Na3B6O10Cl [P2_12_12_1, No. 19], (1 0 1)-oriented surface, from the bulk band edges
functional: ML-hybrid DFT (HSE06)
ionization potential (IP): 8.12 eV

ZnCaO2 [P3_121, No. 152]
functional: ML-DFT (r2SCAN)
valence-band hole effective mass: 4.3 m_0

Zn2PuS4 [I4/mmm, No. 139]
functional: ML-HSE06+D3
predicted electronic band gap: 0.91 eV

AgGa4 [C2/m, No. 12]
functional: ML-DFT (r2SCAN)
electrical resistivity at 300 K: 14.2 uOhm cm

amorphous Si28As21Se42Te9
functional: ML-DFT (r2SCAN)
remark: a learned potential made the glass
zero-frequency dielectric constant: 8.0

AlRuNbMg [F-43m, No. 216]
functional: ML-DFT (r2SCAN)
low-frequency dielectric constant: 49.2

amorphous Fe42Hf18B40
functional: ML-DFT (r2SCAN)
remark: a learned potential made the glass; the modulus is about 15% above a fully relaxed glass's
modulus of elasticity: 198 GPa

amorphous Si57C15N21H7 (mass density 2.191 g cm⁻³)
functional: ML-DFT (r2SCAN)
remark: a learned potential made the glass
zero-frequency dielectric constant: 11.4

Ga3AsO3 [Pmn2_1, No. 31]
functional: ML-r²SCAN+rVV10
lattice contribution to the thermal conductivity at room temperature (directional average, single isotope per element, r2SCAN + BTE): 10.9 W/mK

C10H8CdFN3O2 [P-1, No. 2], (-1 2 1)-oriented surface, from the bulk band edges
functional: ML-r²SCAN+rVV10
ionization potential (IP): 6.34 eV

amorphous Sb21P59Se20
functional: ML-r²SCAN+rVV10
remark: a learned potential made the glass
modulus of elasticity: 29.0 GPa

P63/mmc SrCuAs(10-10) on Fddd TiSi2(001)
functional: ML-r²SCAN+rVV10
remark: this method failed a lab check
work of separation per unit area: 1.56 J/m^2

CoLiNa2F5 [Ima2, No. 46], (1 0 0)-oriented surface
functional: ML-r²SCAN+U
ionization potential (IP): 5.11 eV

SiO2(101) (P4_12_12) on Ni2Si(001) (Pnma), fit 2
functional: ML-r²SCAN+rVV10
remark: this method failed a lab check
work of separation per unit area: 2.31 J/m^2

RbAsF6 [R-3m, No. 166], Ru_As
functional: ML-DD-RSH-CAM
remark: further charges may be stable
(0/+) level relative to the valence band maximum: 4.27 eV

HfSiS(001) (P4/nmm) on FeCo(110) (Pm-3m)
functional: ML-r²SCAN+rVV10
remark: this method failed a lab check
work of separation per unit area: 1.73 J/m^2